formula & symmetry & functional & best-axis ρλ [×10⁻¹⁶ Ω m²] \\
\hline
In$_5$Ho$_7$Ba & Imm2 & ML-r²SCAN & 27 \\
Ga$_2$InMg$_8$ & C2/m & ML-r²SCAN & 14 \\
Ag$_5$Pd$_5$Sr$_2$ & Pmmm & ML-r²SCAN & 16 \\
FeNi$_2$Nb$_2$ & P4/mbm & ML-r²SCAN & 10 \\
Ta$_3$Se$_4$Cl$_2$ & P$\bar{4}$m2 & ML-r²SCAN & 28 \\
Ca$_4$OGe$_3$ & P4mm & ML-r²SCAN & 20 \\
In$_3$AgPtIrY$_3$ & P3m1 & ML-r²SCAN & 12 \\
Pt$_3$Ga$_9$NbMg$_6$ & P6$_3$/mmc & ML-r²SCAN & 21 \\
Co$_{12}$Ca$_2$P$_7$ & P$\bar{6}$ & ML-r²SCAN & 26 \\
Cr$_4$NaC$_4$ & I4/m & ML-r²SCAN & 16 \\
MnTi$_2$N & R3m & ML-r²SCAN & 18 \\
ZnCu$_5$B$_2$ & Immm & ML-r²SCAN & 8 \\
Pd$_4$Ni$_2$TlZr$_3$Sr$_{16}$ & Cm & ML-r2SCAN+rVV10 & 45 \\
GaCe$_3$Ba$_3$Te$_8$ & R$\bar{3}$m & ML-r2SCAN+rVV10 & 141 \\
La4Te2S3 & Cmce & ML-r2SCAN+rVV10 & 41 \\
YbCr6P4 & P-6m2 & ML-r²SCAN & 30 \\
Mg5InGaCu14Hg3 & P4/mmm & ML-r²SCAN & 10 \\
VTi$_5$SiN & P4/mmm & ML-r²SCAN & 19 \\
Pd$_{12}$LiHf$_3$ & P4/mmm & ML-r²SCAN & 19 \\
DyAu3Al7 & R-3c & ML-r²SCAN & 22 \\
Ca$_4$SiSb$_3$Te$_8$ & R$\bar{3}$m & ML-r2SCAN+rVV10 & 37 \\
W$_2$Zr$_2$C$_3$ & C2/m & ML-r²SCAN & 12 \\
Nb4NiAuC2 & P-6m2 & ML-r²SCAN & 12 \\
Sn$_4$SbPo$_3$ & I4/mmm & ML-r2SCAN+rVV10 & 19 \\